Predictions of a model fitted to DFT

We ran ML-r²SCAN+rVV10 on KGe3AsP2 (Pmc21, No. 26) and found that its Debye temperature of the mean phonon frequency is 373 K.
We ran ML-DFT (r2SCAN) on Sr3Zr2Zn16Pd6 (P21212, No. 18) and found that its mean interband ε2 from 800 to 2500 nm is 47.6.
We ran ML-r²SCAN+U on Ca3NiSb2O9 (P-421m, No. 113) and found that its distance to the next conduction band of its spin is 0.88 eV.
We ran ML-r²SCAN+rVV10 on Cs3Y2NpS6 (P-1, No. 2) and found that its Debye temperature of the mean phonon frequency is 291 K.
When Rb4Au3 (I-43d, No. 220) is calculated with ML-DFT (r2SCAN), the mean interband ε2 from 800 to 2500 nm is 6.1.
We ran ML-DFT (r2SCAN) on CaAg11Zn (C2/m, No. 12) and found that its resistivity times mean free path is 13.4 ×10⁻¹⁶ Ω m².
We ran ML-DFT (r2SCAN) on EuCoOSe (P63mc, No. 186) and found that its absorption of a small sphere in water (400 to 700 nm) is 7.97 μm²/μm³.
We ran ML-DFT (r2SCAN) on Cu3SeO6 (Pa-3) and found that its net magnetic moment is 0.001 μB per atom.
When Ba2AlIn2Bi5 (C2, No. 5) is calculated with ML-r²SCAN+rVV10, the elastic constant (C33) is 51 GPa.
When MgNi4Sb2 (Fmm2, No. 42) is calculated with ML-DFT (r2SCAN), the width of hyperbolic range is 0.000 eV.
When ZnV2Rh3 (P4/mmm) is calculated with ML-DFT (r2SCAN), the rms Fermi velocity is 3.99 ×10⁵ m/s.
We ran ML-HSE06 with spin–orbit coupling on Zn0.1875Cd0.8125Se/In0.4375Al0.5625As0.625Sb0.375 on InAs(001) and found that its estimated second layer's gap is 1.08 eV.
We ran ML-r²SCAN with spin–orbit coupling on C12H18AgN5O3S (Pmn21, No. 31) and found that its conduction spin splitting is 0.0 meV.
We ran ML-DFT (r2SCAN) on LaAsP4 (P21/m, No. 11) and found that its highest phonon frequency is 480 cm-1.
When Ta3VNiSi (Pmn21, No. 31) is calculated with ML-DFT (PBEsol), the density is 12.9 g/cm³.
We ran ML-DFT (r2SCAN) on Fe2CoIr (P4/mmm, No. 123) and found that its plasmonic quality −ε1/ε2 at 633 nm is 0.03.